ML estimates for real and hypothetical materials

We ran ML-r2SCAN shifted to the HSE06 gap on Tl₄Al₆SiO₁₃ [P-1, #2] and found that its lowest photon energy with direct absorption coefficient α_dir ≥ 10 μm⁻¹ is 4.6 eV.
When Mo incorporated on the Re sublattice in Na₅ReO₆ [C2/m, #12] is calculated with ML-r2SCAN with HSE06 band edges (remark: further charges may be stable), the Ec − ε(0/−1) is 2.1 eV.
We ran ML-r2SCAN on TiMoAl [I4mm, #107] and found that its elastic stiffness C13 is 112 GPa.
We ran ML-r2SCAN on Cs₂Ca₂W₃O₁₂ [P2₁3, #198] and found that its magnetization M is 0.00 Bohr magnetons per atom.